Approximate values: calculated results with some random noise added.

The short answer is that the approximate HSE06 ΔE (substituting for Ge in Ge atomic layer 2, relative to the main interface site) for an interfacial B_Ge or B_Si defect in the Ge/Si(110) heterostructure (sheet concentration of 1.59×10¹⁴ atoms/cm²) is about 0.0 eV.
In this work, the energy on the As site in the third In0.5Ga0.5As atomic layer relative to the main interface site for C substituting for As at the In0.5Al0.5As/In0.5Ga0.5As(001) heterointerface (sheet concentration of 1.44×10¹⁴ atoms/cm²) at the approximate r²SCAN level is about 0.24 eV.
Approximate r²SCAN predicts the energy with respect to the main interfacial site when replacing gallium in the first atomic layer of GaN for Sn in place of Al or Ga at the interface of AlN on GaN(0001) (2.85×10¹⁴ per cm²) to be about 0.15 eV.
Note on C in place of As or P at the interface of In0.5Ga0.5P on GaAs(001) (1.56×10¹⁴ per cm²): ΔE (substituting for P in bulk In0.5Ga0.5P, relative to the main interface site) with approximate HSE06 is 0.3 eV.
